Surrogate-model predictions

Q: What does ML-predicted r2SCAN+rVV10 give for TiSb2(112) on Mg3Sb2(01-11) (remark: this method failed a lab check: work of separation)?
A: The separation work is 0.78 J m-2.

Q: What does ML-predicted r2SCAN+rVV10 give for ScTe(10-13) on Co2B(110)?
A: The separation work is 3.51 J m-2.

Task: estimate the ML-predicted r2SCAN+rVV10 result for Pmmn Ag3Sn(001) on P4/nmm SnO(001) (remark: this method failed a lab check: work of separation).
Answer: separation work 0.5 J m-2

Q: What does ML-predicted r2SCAN+rVV10 give for LuRh2(100) on ErMg(110)?
A: The separation work is 3.43 J m-2.

Q: What does ML-predicted r2SCAN+rVV10 give for Nb4AlC3(0001) on LuPd(110)?
A: The separation work is 3.3 J m-2.

Task: estimate the ML-predicted r2SCAN+rVV10 result for P213 RhSi(100) on Pm-3m CuAu3(110).
Answer: separation work 2.55 J m-2

Task: estimate the ML-predicted r2SCAN+rVV10 result for tetragonal MoO2(001) on V3Sn(100).
Answer: separation work 3.49 J m-2

Q: What does ML-predicted r2SCAN+rVV10 give for Pm-3m LaZn(110) on P21/c Pd7Se2(001)?
A: The separation work is 3.2 J m-2.